Machine-learning estimates, not calculations

surrogate r2SCAN run on ZnO (P63mc), Au(i) with charge +3, wurtzite finished: kinetic barrier to long-range diffusion = 1.24 eV
ML-r2SCAN run on Sc2O3, S_O + V_O complex carrying total charge +2, bixbyite finished: activation energy for migration = 1.94 eV
estimated r2SCAN run on Nb (Im-3m), O hopping via vacancies, bcc, on Nb's site, paired with a vacancy of Nb finished: long-range migration barrier = 1.02 eV
ML-estimated HSE06 run on zinc-blende BAs, diffusing Pd interstitials carrying total charge +1 finished: long-range migration barrier = 0.99 eV
ML-predicted r2SCAN run on Ag (Fm-3m), Mo_Ag-V_Ag pair, fcc finished: migration enthalpy = 0.7 eV
surrogate r2SCAN run on TiO2, Se in interstitial configuration, q = -2, rutile finished: rate-limiting migration barrier = 1.51 eV
estimated r2SCAN run on TiSi2, Si-site Se with an adjacent Si vacancy, C54 finished: migration barrier = 1.03 eV
estimated r2SCAN run on LaAlO3 (R-3c), Ge interstitial in charge state +2, rhombohedral finished: energy barrier for diffusion (excluding formation) = 1.62 eV
ML-r2SCAN run on diamond, Ni on C moving with a neighbouring V_C carrying total charge 0 finished: diffusion barrier = 7.42 eV
surrogate r2SCAN run on BN (P63/mmc), interstitial Pd, q = +1, hexagonal finished: activation energy for migration = 0.29 eV
estimated r2SCAN run on rock-salt TiC, Mg on C moving with a neighbouring V_C finished: activation energy for migration = 4.72 eV
estimated r2SCAN run on GaP, interstitial Ta [0], zinc-blende finished: diffusion barrier = 1.66 eV